Formula	Symmetry	System	Theory	Remark	Result
junction between Ge0.4375Si0.5625 and Ge0.25Si0.75, strained to Si0.5Ge0.5 (001)	-	-	ML-HSE06 + spin-orbit coupling	this method failed a lab check	hole barrier from the first layer into the second layer 0.1 eV
LaTlSiO4	I4mm	-	ML-hybrid DFT (HSE06)	-	shear modulus 40 GPa
Mn3ZnTeO10	P4_2nm	-	ML-r2SCAN+U and HSE06	-	static k value 16
Ni3Pt4B2	C2/m	-	ML-DFT (r2SCAN)	-	shear modulus 55 GPa
IrSiNi	P2_1/c	-	ML-DFT (r2SCAN)	-	shear modulus 81 GPa
AlB3O6	Pnma	O vacancy	ML-hybrid DFT (HSE06)	further charges may be stable	donor level (+/0) above E_v 3.2 eV
YFeO3Cl	Pnma	-	ML-DFT (r2SCAN)	-	static k value 16
BiGaSe3	Ama2	(010) surface	ML-r2SCAN+rVV10	-	valence band maximum below the vacuum level 6.1 eV
melt-quenched amorphous Hf0.69Sc0.31OxNy (N/(N+O) = 0.24)	-	-	ML-r2SCAN with HSE06's shift	a learned potential made the glass; this method failed a lab check	estimated Tauc gap energy E_T 3.8 eV
melt-quenched amorphous Si0.54La0.46OxNy (N/(N+O) = 0.35)	-	-	an ML model of a learned potential	-	mass density ρ_m 4.7 g/cm^3
DyCa2AsO6	P2_1/c	at T = 300 K	ML-DFT (r2SCAN)	-	monoisotopic lattice thermal conductivity 4 W/(m·K)
HfTlNOF6	P3m1	-	ML-r2SCAN+rVV10	-	compression modulus 28 GPa
Hf3Na2N4	R-3m	(0001)-oriented surface	ML-DFT (r2SCAN)	-	E_surf 0.4 J/m2
Zn8Se7S	F-43m	As on Se's site	an ML model of the study of a defect (r2SCAN, against HSE06's band edges)	further charges may be stable	E_form (mid-gap Fermi level, growth conditions favoring the defect) 0.5 eV
Hf3Ge2 on BeTe(001)	-	-	ML-r2SCAN with HSE06 band edges	this method failed a lab check	n-type Schottky barrier 1.8 eV
junction between La0.5Bi0.5Ga0.5Y0.5O3 and BaSnO3, strained to BaHf0.75Sn0.25O3 (001)	-	-	an ML model of a dielectric-dependent hybrid + spin-orbit coupling	this method failed a lab check	electron barrier from the first layer into the second layer -2.2 eV
NaTaO3(010) (orthorhombic perovskite type) covered by Ir(111)	-	-	ML-r2SCAN+rVV10 with HSE06 band edges	-	n-type Schottky barrier 1.0 eV
KLa(NH2)4	Cc	-	ML-DFT (r2SCAN)	-	hole effective mass 6 m_0
I4/mmm SnF4(001) on Fm-3m NiO(100)	-	-	ML-r2SCAN+rVV10 with HSE06 band edges	-	hole barrier from the film into the substrate -4.5 eV
Ta2O5(110) (B-type pentoxide type) covered by Sn(100)	-	-	ML-r2SCAN+rVV10 with HSE06 band edges	-	n-type Schottky barrier 1.7 eV
Ni3C(01-12)/NaBr(110), lattice match 3	-	-	ML-r2SCAN+rVV10 with HSE06 band edges	this method failed a lab check	n-type Schottky barrier 1.6 eV
Na2(H2SeS3)(SeS4)·H2S	Cmc21	-	ML-DFT (r2SCAN)	-	hole effective mass 2.1 m_0
AlPO4(10−12) (berlinite type) covered by Au(001)	-	-	ML-r2SCAN+rVV10 with HSE06 band edges	-	n-type Schottky barrier 3.3 eV
melt-quenched amorphous Y0.83Ga0.17O1.5	-	-	ML-r2SCAN with HSE06's shift	a learned potential made the glass; this method failed a lab check	estimated Tauc gap energy E_T 5.0 eV